Machine-learning estimates, not calculations

With ML-r2SCAN+rVV10, we obtain for orthorhombic CaZrO$_{3}$(100) covered by tetragonal FePt(101) (remark: this method failed a lab check: work of separation) a work of separation per unit area of 1.29 J/m².

Calculations on Cu(111)/Mo-terminated MoB$_{2}$(0001) (rhombohedral MoB$_{2}$ type) with ML-r2SCAN+rVV10 (remark: this method has passed no lab check, and failed one on pairs that react) yield an interface separation energy of 3.97 J/m².

With ML-r2SCAN+rVV10, we obtain for cubic BaS(100) covered by pyrite-type PdSb$_{2}$(100) (remark: this method failed a lab check: work of separation) a work of separation per unit area of 0.51 J/m².

Calculations on Mg(0001)/HfC(110) (rock salt type) with ML-r2SCAN+rVV10 (remark: this method has passed no lab check, and failed one on pairs that react) yield an interface separation energy of 2.99 J/m².

Calculations on P42/mnm TaO2(100) on Pnma ScAlO3(110) with ML-r2SCAN+rVV10 (remark: this method failed a lab check: work of separation) yield a work of separation per unit area of 1.77 J/m².

With ML-r2SCAN+rVV10, we obtain for Fm-3m Cu(100) on I-42d CuGaSe2(103) (remark: this method failed a lab check: work of separation) a work of separation per unit area of 1.73 J/m².

With ML-r2SCAN+rVV10, we obtain for cubic RbH(110) covered by hexagonal Sr(0001) (remark: this method failed a lab check: work of separation) a work of separation per unit area of 0.51 J/m².

Calculations on cubic ZnSe(110) covered by β-W(110) with ML-r2SCAN+rVV10 (remark: this method failed a lab check: work of separation) yield a work of separation per unit area of 2.17 J/m².

Calculations on Pm-3m MgAu(111) on P-3m1 La2O3(01-11) with ML-r2SCAN+rVV10 (remark: this method failed a lab check: work of separation) yield a work of separation per unit area of 1.12 J/m².

With ML-r2SCAN+rVV10, we obtain for tetragonal Ta$_{2}$Si(112) covered by CsCl-type HoHg(110) a work of separation per unit area of 3 J/m².

With ML-r2SCAN+rVV10, we obtain for β-PbF$_{2}$(110) covered by γ-Sr$_{2}$GeSe$_{4}$(100) a work of separation per unit area of 0.65 J/m².

With ML-r2SCAN+rVV10, we obtain for orthorhombic InVO$_{4}$(010) covered by cuprite Cu$_{2}$O(111) a work of separation per unit area of 1.16 J/m².